Estimated by a model fitted to DFT

- cubic PdCu₃ (110)/tetragonal Ta₃B₂ (110) interface: ML-estimated r²SCAN+rVV10 work of separation (WoS) 4.3 J/m^2
- hexagonal Ti₅Si₃ (0001)/hexagonal Re (0001) interface: ML-estimated r²SCAN+rVV10 work of separation (WoS) 5.02 J/m^2
- orthorhombic PtSi (011)/L12 NbRh₃ (100) interface: ML-estimated r²SCAN+rVV10 work of separation (WoS) 3.95 J/m^2
- cubic DyH₂ (111)/tetragonal Bi₂O₂Se (112) interface: ML-estimated r²SCAN+rVV10 (remark: this method failed a lab check: work of separation) work of separation (WoS) 1.61 J/m^2
- tetragonal Sn (110)/SnSe (100) [Pnma] interface: ML-estimated r²SCAN+rVV10 (remark: this method failed a lab check: work of separation) work of separation (WoS) 0.46 J/m^2
- orthorhombic FeB (210)/hexagonal WC (101̄0) interface: ML-estimated r²SCAN+rVV10 work of separation (WoS) 4.03 J/m^2
- tetragonal Ta₂Se (001)/fcc Co (110) interface: ML-estimated r²SCAN+rVV10 work of separation (WoS) 1.39 J/m^2
- hexagonal Sc₅Ge₃ (101̄1)/orthorhombic TiGe₂ (111) interface: ML-estimated r²SCAN+rVV10 work of separation (WoS) 2.29 J/m^2